In0.5Ga0.5As0.9375Sb0.0625/In0.0625Al0.875Ga0.0625P on GaP(110) / ML-HSE06 + SOC (remark: this method failed a lab check) / CBM of In0.0625Al0.875Ga0.0625P relative to In0.5Ga0.5As0.9375Sb0.0625 0.31 eV